MgBe2Se3 (space group P-1)
functional: ML-r2SCAN+rVV10
isochoric specific heat at 298 K: 0.46 J/(g K)

MgZn<sub>2</sub>Se<sub>3</sub> (space group No. 9)
functional: ML-r2SCAN+rVV10
isochoric specific heat at 298 K: 0.36 J/(g K)

B2O2S (space group P-3m1)
functional: ML-r²SCAN
isochoric specific heat at 298 K: 0.82 J/(g K)

BeAs<sub>2</sub> (space group No. 92)
functional: ML-r²SCAN
isochoric specific heat at 298 K: 0.39 J/(g K)

Mo(SCN)<sub>2</sub> (space group No. 12)
functional: ML-r2SCAN+rVV10
isochoric specific heat at 298 K: 0.60 J/(g K)

ZnYInS<sub>4</sub> (space group No. 74)
functional: ML-r²SCAN
isochoric specific heat at 298 K: 0.40 J/(g K)

tetragonal tantalum oxide phosphate
functional: ML-r²SCAN
isochoric specific heat at 298 K: 0.39 J/(g K)

Sr<sub>2</sub>InGeN (space group No. 146)
functional: ML-r²SCAN
isochoric specific heat at 298 K: 0.31 J/(g K)

RbAg<sub>3</sub>S<sub>2</sub> (space group No. 12)
functional: ML-r²SCAN
isochoric specific heat at 298 K: 0.30 J/(g K)

LaBiV2O8 (space group I-4m2)
functional: ML-r²SCAN
isochoric specific heat at 298 K: 0.40 J/(g K)

PtNiSi<sub>4</sub> (space group No. 166)
functional: ML-r²SCAN
isochoric specific heat at 298 K: 0.35 J/(g K)

lithium zinc orthogermanate (space group No. 31)
functional: ML-r²SCAN
isochoric specific heat at 298 K: 0.67 J/(g K)